Surrogate-model predictions (not calculations):

| Compound | Space group | Case | Method | Remark | Result |
|---|---|---|---|---|---|
| MoW7Se16 | P-6m2 | - | ML-DFT (r2SCAN) | - | electronic permittivity by r2SCAN 11.9 |
| CaS2 | Pa-3 | (2 1 0) face | ML-DFT (r2SCAN) | - | surface energy 0.56 J/m² |
| HfGa2/CdZnTe2 (001) interface | - | - | ML-r2SCAN with HSE06 band edges | this method failed a lab check | electron barrier 0.73 eV |
| ZnSe (110) grown on YSF (10-10), coincidence cell 3 | - | - | ML-r2SCAN+rVV10 with HSE06 band edges | - | valence offset (film less substrate) 1.10 eV |
| Zn0.875Mg0.125Se/In0.0625Ga0.9375As0.875P0.125 on GaAs(001) | - | - | ML-HSE06 + spin-orbit coupling | this method failed a lab check | hole barrier from the first layer into the second -0.97 eV |
| ThY6CaON7 | P4/mmm | - | ML-r2SCAN+rVV10 | - | formation energy -2.14 eV per atom |
| CuMgGe2O6 | C2/c | - | ML-DFT (r2SCAN) | without LO-TO splitting | highest zone-center phonon 844 cm⁻¹ |
| HfH12CN4O4 | Pca21 | - | ML-r2SCAN+rVV10 | - | bulk modulus 26.7 GPa |
| CuPd (110)/Ta2O5 (110) | - | - | ML-r2SCAN+rVV10 | this method failed a lab check | work of separation 1.19 J/m² |
| Rh5Pt2Sn3Fe2Sc4 | P-6m2 | - | ML-hybrid DFT (HSE06) | - | estimated band gap 0.00 eV |
| SmRh3N | Pbam | - | ML-DFT (r2SCAN) | - | phonon-limited resistivity at 300 K 34.2 μΩ cm |
| Cr2LuCsO8 | P-3m1 | (10-11) face | ML-DFT (r2SCAN) | - | surface energy 0.33 J/m² |
| melt-quenched amorphous As0.09Sb0.19Te0.62S0.1 | - | - | an ML model of a learned potential | - | density 5.63 g/cm³ |
| amorphous C49Si13N24H14 at 2.856 g/cm³ | - | - | ML-r2SCAN+rVV10 | a learned potential made the glass | Young's modulus 329 GPa |
| Hf4LiN5 | Immm | (0 1 1) face | ML-DFT (r2SCAN) | - | work function 2.53 eV |
| MgNa6H8 | Fm-3m | - | ML-DFT (r2SCAN) | - | formation energy -0.28 eV per atom |